Surrogate-model predictions

| Formula | Functional | Remark | Ideal work of separation [J/m2] |
|---|---|---|---|
| Cmcm NiB(010) on I4/mmm WSi2(001) | ML-predicted r²SCAN+rVV10 | - | 2.92 |
| scandium digermanide (010) (Cmcm)/cesium (100) (Im-3m) stack | ML-predicted r²SCAN+rVV10 | - | 1.12 |
| silver (001)–hafnium oxide (101) (tetragonal zirconia structure) interface | ML-predicted r²SCAN+rVV10 | this method failed a lab check: a work of adhesion's change between two substrates | 0.76 |
| Fd-3m YIr2(110) on Im-3m V(110) | ML-predicted r²SCAN+rVV10 | - | 5.25 |
| yttrium dihydride (111) (Fm-3m)/Ca4P2O (001) (I4/mmm) stack | ML-predicted r²SCAN+rVV10 | this method failed a lab check: work of separation | 0.68 |
| PaIr3 (100) (Pm-3m)/yttrium hexaboride (110) (Pm-3m) stack | ML-predicted r²SCAN+rVV10 | - | 4.87 |
| Ca2Pt3O8 (0001) (R-3m)/thallium(I) oxide (0001) (R-3m) stack | ML-predicted r²SCAN+rVV10 | - | 0.49 |
| P63/mmc Cr2AlC(0001) on I41/amd LuPO4(110) | ML-predicted r²SCAN+rVV10 | this method failed a lab check: work of separation | 1.37 |
| Pm-3m ScRh3(100) on Pm-3m KMgF3(100) | ML-predicted r²SCAN+rVV10 | this method failed a lab check: work of separation | 1.01 |
| Ti3Ge (110) (I-4)/hafnium monosilicide (001) (Pnma) stack | ML-predicted r²SCAN+rVV10 | - | 2.98 |
| palladium (111)–hafnium oxide (001) (baddeleyite structure) interface | ML-predicted r²SCAN+rVV10 | this method failed a lab check: a work of adhesion's change between two substrates | 1.35 |
| polonium (100) (Pm-3m)/Y6WO12 (10-11) (R-3) stack | ML-predicted r²SCAN+rVV10 | this method failed a lab check: work of separation | 0.72 |
| Cmcm ScSi(111) on P42/mnm MgF2(100) | ML-predicted r²SCAN+rVV10 | this method failed a lab check: work of separation | 0.66 |
| pentatitanium trisilicide (0001) (P6_3/mcm)/palladium monotelluride (0001) (P6_3/mmc) stack | ML-predicted r²SCAN+rVV10 | - | 4.22 |
| titanium diboride (10-12) (P6/mmm)/barium zirconate (100) (Pm-3m) stack | ML-predicted r²SCAN+rVV10 | this method failed a lab check: work of separation | 2.57 |
| nickel diantimonide (110) (Pnnm)/nickel carbide (01-12) (R-3c) stack | ML-predicted r²SCAN+rVV10 | - | 3.11 |
| Pnnm NiSb2(101) on Fm-3m Pd(100) | ML-predicted r²SCAN+rVV10 | - | 2.99 |
| Im-3m W(110) on Pm-3m ScPt3(110) | ML-predicted r²SCAN+rVV10 | - | 5.23 |
| TiGa3 (112) (I4/mmm)/dinickel boride (211) (I4/mcm) stack | ML-predicted r²SCAN+rVV10 | - | 3.53 |
| niobium monoboride (010) (Cmcm)/bismuth vanadate (110) (C2/c) stack | ML-predicted r²SCAN+rVV10 | this method failed a lab check: work of separation | 2.44 |
| hafnium (10-11) (P6_3/mmc)/copper aluminum ditelluride (001) (I-42d) stack | ML-predicted r²SCAN+rVV10 | this method failed a lab check: work of separation | 2.32 |
| indium monoselenide (0001) (P6_3/mmc)/magnesium oxide (100) (Fm-3m) stack | ML-predicted r²SCAN+rVV10 | - | 0.28 |
| TmAu (110) (Pm-3m)/tellurium (10-10) (P3_121) stack | ML-predicted r²SCAN+rVV10 | this method failed a lab check: work of separation | 1.83 |
| AlTi4N3 (0001) (P6_3/mmc)/YAg (110) (Pm-3m) stack | ML-predicted r²SCAN+rVV10 | - | 2.98 |